Output of a DFT surrogate for real and hypothetical materials.

[ML-DFT (r2SCAN)] Mg2Ni2AuHf2P4 [Pm, monoclinic]: states at Fermi level with spin-orbit coupling = 0.28 per eV per atom
[ML-DFT (r2SCAN)] Al4Ag2ScCa [Pmm2, orthorhombic]: unscreened plasma energy of free electrons = 3.7 eV